* Ba2CrUS6 (C2/m), F on S's site, in the growth that favours it most: ML-r2SCAN with HSE06 band edges (remark: further charges may be stable) formation energy with Fermi level at valence band top (charge -1) 3.47 eV